Estimates, from a fitted model

Columns: ML-estimated static dielectric constant; ML-estimated thermal conductivity [W/(cm K)]; ML-estimated Debye temperature [kelvin]
strontium niobium tantalum oxide (Sr₀.₅Nb₀.₀₅Ta₀.₉₅O₃): 45 0.0228 425
Ba₂Ce₀.₀₁₇₈Nd₀.₀₀₀₂HoNbO₆.₀₄: 40 0.0295 438
Ca₂.₈₈Ba₀.₁₂Zn₃Te₂O₁₂: 13 0.0215 436
KNa₂CFeO₅ (Cmcm): 9 0.0240 389
NdSbO₄: 15 0.0478 421
calcium strontium manganese oxide (Ca₀.₂₇Sr₀.₇₃MnO₃): 40 0.0224 545
Mg₂As₂MnO₇: 7.3 0.0242 432
LaCl₃O₁₂: 6.9 0.0211 290
BeInGeO₄(OH) (P2₁/c): 8 0.052 504
strontium niobium cadmium oxide (Sr₃Nb₂CdO₉): 44 0.0180 403
ytterbium iron chromium oxide (YbFe₀.₄Cr₀.₆O₃): 21 0.0397 459
vanadium titanium oxide (V₂.₇₄Ti₀.₂₆O₄): 18 0.055 591
MgNi3La2Sb2S12: 23 0.0112 294
BaSr₂Si₂O₇: 11 0.0166 419
Ta₂CoAs₆O₂₁: 9 0.0291 366
Ba0.06Ca1.94CuBr2O2: 8 0.0332 273
OsO₃Cr (P2₁/c): 16 0.099 480
manganese fluoride (MnF₄): 5.5 0.0269 315
ClH₆O₄Y: 7.3 0.0159 378
SrSi₂(BiO₄)₂: 18 0.0140 369
BaLi₂Si₂O₆ (P2₁): 8 0.0176 481
Rb₂WSeO₆ (P2₁3): 9 0.0095 221
vanadium bromide (VBr): 7.0 0.0366 202
rubidium samarium cerium selenide (RbSm₀.₉₄Ce₀.₀₆Se₂) (R3̄m): 11 0.0160 209
strontium hafnium titanium oxide (SrHf₀.₇Ti₀.₃O₃): 48 0.0366 484
CuNiO2: 11 0.109 439
zinc mercury sulfide (Zn₀.₅Hg₀.₅S): 13 0.0143 224
GaP₀.₁Sb₀.₉: 16 0.096 281
CeNdP2O8: 10 0.0317 476
BaC₃Br₄F₁₀: 3.9 0.0098 149
K₂Sr₄GeCo₄Se₁₃: 11 0.0090 195
GeMo₂C₁₀Cl₂O₁₀: 4.3 0.0420 249